Estimated by a model fitted to DFT

According to surrogate r2SCAN meta-GGA, Va_O-mediated N_O diffusion in zircon-type O₄SiZr (charge state 0) has a migration barrier of 3.22 eV.